Approximate values from a learned model for materials that may not exist (not simulated directly)

With ML-DFT-r2SCAN, we obtain for GaThSe2I3O16 (R-3) (evaluated at temperature T = 300 K) an isotopically pure lattice thermal conductivity of 1.84 W/m·K.
With ML-r2SCAN with hybrid band edges, we obtain for a-LaO0.33N0.78/1L MoS2 (remark: a learned potential made the glass; this method failed a lab check) a conduction-band edge of La1O0.33N0.78 above that of MoS2 of 1.64 eV.
With ML-r2SCAN with HSE06 band edges, we obtain for a substitutional antimony impurity at the tellurium site in Sr3Te2O9 (P63/mmc) (remark: further charges may be stable) a charge-state transition level (0/−) referenced to the VBM of 1.29 eV.
Calculations on interstitial Li in Cu2CdGeTe3Se (Cm) with an ML model of the study of a defect (r2SCAN+rVV10, against HSE06's band edges) (remark: further charges may be stable) yield a defect formation enthalpy at mid-gap EF under the growth conditions most favourable to the defect of 0.82 eV.